Bi2O2(SeO3) (space group #39), Bi monovacancy; ML-HSE (remark: further charges may be stable); (0/−) defect level below the bottom of the conduction band: 3.02 eV
Hf2N2Se (space group #194), N antisite on the Se site; ML-r²SCAN with HSE06 band edges (remark: further charges may be stable); (0/−) defect level below the bottom of the conduction band: 1.46 eV
MgSiPAs (space group Cc), Li on Mg's site; ML-DD-RSH-CAM (remark: further charges may be stable); (0/−) defect level below the bottom of the conduction band: 1.77 eV
CaGd2Te4 (space group #122), Li-for-Ca substitution; ML-r²SCAN+rVV10 with HSE06 band edges (remark: further charges may be stable); (0/−) defect level below the bottom of the conduction band: 1.51 eV
Cu2MgSiS4 (space group C2/c), B on Si's site; ML-r²SCAN with HSE06 band edges (remark: further charges may be stable); (0/−) defect level below the bottom of the conduction band: 2.65 eV
titanium dioxide (space group #61), vanadium-for-Ti substitution; ML-HSE (remark: further charges may be stable); (0/−) defect level below the bottom of the conduction band: 1.05 eV
YZnAsO (space group P4/nmm), Mg on Y's site; ML-HSE (remark: further charges may be stable); (0/−) defect level below the bottom of the conduction band: 1.82 eV
CaGa2As2 (space group #166), C-for-As substitution; ML-r²SCAN with HSE06 band edges (remark: further charges may be stable); (0/−) defect level below the bottom of the conduction band: 0.43 eV